Estimates, from a fitted model

For each compound: ML-estimated Debye temperature [kelvins]; ML-estimated ΔH_f [eV/atom]; ML-estimated volume per atom [Å³]
La3As5Zn3: 281 -1.03 23
Al1.9Ga0.1O3: 960 -3.42 8.7
Zn2Si: 413 -0.06 17.4
Tm0.98Er0.02O: 353 -3.16 13.7
SmFe0.5Au0.5Sb: 231 -0.81 23
RhMnSr3O6: 406 -2.48 13.3
CdPt5P: 235 -0.35 15.5
Ga6Nb2Hf3: 340 -0.51 17.3
Pnma CoPdPb: 194 -0.05 16.3
Ir2Nd15Te15: 199 -1.60 31
TbCdB4: 611 -0.47 11.3
Sb3W2: 270 0.03 21
NiMn3: 426 -0.14 12.7
OsNi4Sc3: 340 -0.47 14.8
Ga2Mo2IrC: 344 -0.23 13.6
Zr2Ni0.28Ru0.72: 233 -0.44 19.3
BiHf2: 180 -0.38 23
TaSe1.57S0.43: 201 -0.97 21
Br4MgGe2Se6 (C2, monoclinic): 159 -0.60 30
Co2ZnAs2: 313 -0.27 14.6
YbSi2Ir3: 305 -0.90 15.4
F2: 157 -0.22 15.2
SrAs6: 218 -0.34 26
Re3Ge6.54Ga0.46: 428 -0.05 15.5